# Approximate values from a learned model for known or invented materials (not simulated directly)

ML-r2SCAN meta-GGA predicts that Cs2HgPb in Cmcm, orthorhombic has an estimated energy gap of 0.44 eV.

ML-r2SCAN meta-GGA predicts that CaGa2FeGeO9 in C2, monoclinic has an εs of 13.8.

ML-r²SCAN+U predicts that a single Cu ↔ Co site swap in CuCo7O12 in Im-3, cubic (charge: 0) has a ΔE for site exchange of a nearby atom pair of 0.46 eV.

ML-r2SCAN meta-GGA predicts that the (0001) surface of HoNi3Cu2 in P6/mmm, hexagonal has a r²SCAN ΔE_ads(Cl) of -2.31 eV.

ML-r²SCAN+rVV10 gives a film of MgAl2C2(0001) [P-3m1] on indium phosphide (100) [F-43m] (remark: this method failed a lab check) a work of separation per unit area of 1.12 J/m2.

ML-r2SCAN meta-GGA gives the (0001) surface of Hf3NbC4 in R-3m, rhombohedral a vacuum work function of 3.10 eV.

ML-r²SCAN+rVV10 predicts that ML tungsten diselenide contacted by zirconium silicon sulfide has an unrelaxed work of separation W_sep of 0.31 J/m2.

ML-r²SCAN, quasi-harmonic to first order gives Sr2TeO4 in I4/mmm a mean linear thermal expansion coefficient at 300 K from r2SCAN of 15.2 10⁻⁶/K.